The Vac_Cu defect in AgCuHgSiSe4 (I-4) was studied in ML-HSE (remark: further charges may be stable), where its transition level above valence band (0/-1) equals 0.04 eV.

The S_Sn defect in Mg2SnMo2S9 (P-3m1) was studied in ML-HSE (remark: further charges may be stable), where its transition level above valence band (0/-1) equals 1.13 eV.

Within ML-r2SCAN with HSE06 band edges, the N_O defect in baria (P6_3/mmc) (remark: further charges may be stable) is found to have a transition level above valence band (0/-1) of 2.17 eV.

Within ML-r2SCAN+rVV10 with HSE06 band edges, Se on Ge's site in GeSeS (P31m) (remark: further charges may be stable) is found to have a transition level above valence band (0/-1) of 1.12 eV.

Within ML-r2SCAN with HSE06 band edges, the Vac_La defect in La3Mg3ScBe2S11 (P6_3) (remark: further charges may be stable) is found to have a transition level above valence band (0/-1) of 0.79 eV.

The Pd_P defect in iron tetraphosphide (P2_1/c) was studied in ML-DD-RSH-CAM (remark: further charges may be stable), where its transition level above valence band (0/-1) equals 1.26 eV.

Within ML-DD-RSH-CAM, the As_S defect in Li7Ga14Ag2SbAs8S16 (P1) (remark: further charges may be stable) is found to have a transition level above valence band (0/-1) of 0.90 eV.

In on Ge's site in Ca3Ge4 (P63/m) was studied in ML-HSE (remark: further charges may be stable), where its transition level above valence band (0/-1) equals 0.39 eV.

Within ML-r2SCAN+rVV10 with HSE06 band edges, N on S's site in HfS3 (Cmcm) (remark: further charges may be stable) is found to have a transition level above valence band (0/-1) of 1.04 eV.

S vacancy in BaLaCuTeSeS (Pnma) was studied in ML-DD-RSH-CAM (remark: further charges may be stable), where its transition level above valence band (0/-1) equals 1.82 eV.

The Be_Al defect in Li3AlAs2 (Ibam) was studied in ML-HSE (remark: further charges may be stable), where its transition level above valence band (0/-1) equals 0.04 eV.

Within ML-HSE, the Gd_Hf defect in Tl2HfSe3 (P2_1/m) (remark: further charges may be stable; 4f levels left out) is found to have a transition level above valence band (0/-1) of 0.00 eV.

I on S's site in MgZn26S27 (F-43m) was studied in ML-HSE (remark: further charges may be stable), where its transition level above valence band (0/-1) equals 3.36 eV.

Within ML-DD-RSH-CAM, the As_Se defect in Ba2B4Se13 (P2_1/c) (remark: further charges may be stable) is found to have a transition level above valence band (0/-1) of 1.08 eV.

Within ML-HSE, the Vac_H defect in Rb2ZnH4 (Pnma) (remark: further charges may be stable) is found to have a transition level above valence band (0/-1) of 4.15 eV.

Within ML-r2SCAN with HSE06 band edges, K on Ba's site in BaIn2O4 (P21/m) (remark: further charges may be stable) is found to have a transition level above valence band (0/-1) of 0.77 eV.